Output of a DFT surrogate for materials that may not exist (not simulated directly)

Calculations on an Al3Pb gate electrode on a-ZrO2 with ML-DFT-r2SCAN (remark: a learned potential made the glass; this method failed a lab check) yield a Φm,eff of 3.7 eV.

Calculations on Si3Sc on amorphous ZrO2 with ML-DFT-r2SCAN (remark: a learned potential made the glass; this method failed a lab check) yield a Φm,eff of 3.8 eV.

Calculations on an Os3Hf gate electrode on a-Al2O3, interfacial oxygen 7 nm⁻² with ML-DFT-r2SCAN (remark: a learned potential made the glass; this method failed a lab check) yield a Φm,eff of 4.7 eV.

With ML-DFT-r2SCAN, we obtain for largely disordered Au3Al on amorphous ZrO2 with 2 O/nm² between them (remark: a learned potential made the glass; this method failed a lab check) a Φm,eff of 4.6 eV.

With ML-DFT-r2SCAN, we obtain for a crystalline Hf3Ta gate electrode on a-Al2O3 (remark: a learned potential made the glass; this method failed a lab check) a Φm,eff of 3.7 eV.

Calculations on a crystalline Zr3Ti gate electrode on a-HfO2, interfacial oxygen 4.5 nm⁻² with ML-DFT-r2SCAN (remark: a learned potential made the glass; this method failed a lab check) yield a Φm,eff of 3.6 eV.

Calculations on a crystalline NbTaN2 gate electrode on a-ZrO2 with ML-DFT-r2SCAN (remark: a learned potential made the glass; this method failed a lab check) yield a Φm,eff of 3.9 eV.

With ML-DFT-r2SCAN, we obtain for an AuBi gate electrode on a-ZrO2 (remark: a learned potential made the glass; this method failed a lab check) a Φm,eff of 4.3 eV.

With ML-DFT-r2SCAN, we obtain for a Ni3La gate electrode on a-HfSiO4, interfacial oxygen 2 nm⁻² (remark: a learned potential made the glass; this method failed a lab check) a Φm,eff of 3.9 eV.

Calculations on a crystalline Hf3AlC4 gate electrode on a-ZrO2, interfacial oxygen 7 nm⁻² with ML-DFT-r2SCAN (remark: a learned potential made the glass; this method failed a lab check) yield a Φm,eff of 3.8 eV.

With ML-DFT-r2SCAN, we obtain for a Pt3Sb gate electrode on a-ZrO2, interfacial oxygen 2 nm⁻² (remark: a learned potential made the glass; this method failed a lab check) a Φm,eff of 5.2 eV.

Calculations on a largely disordered HfY gate electrode on a-HfO2 with ML-DFT-r2SCAN (remark: a learned potential made the glass; this method failed a lab check) yield a Φm,eff of 3.4 eV.

With ML-DFT-r2SCAN, we obtain for a HfSb gate electrode on a-HfO2, interfacial oxygen 7 nm⁻² (remark: a learned potential made the glass; this method failed a lab check) a Φm,eff of 3.9 eV.

With ML-DFT-r2SCAN, we obtain for a Ba3Ag gate electrode on a-Al2O3, interfacial oxygen 2 nm⁻² (remark: a learned potential made the glass; this method failed a lab check) a Φm,eff of 3.1 eV.

With ML-DFT-r2SCAN, we obtain for a Pt3Ir gate electrode on a-HfSiO4 (remark: a learned potential made the glass; this method failed a lab check) a Φm,eff of 5.4 eV.

With ML-DFT-r2SCAN, we obtain for a crystalline NbWC2 gate electrode on a-HfO2 (remark: a learned potential made the glass; this method failed a lab check) a Φm,eff of 4.2 eV.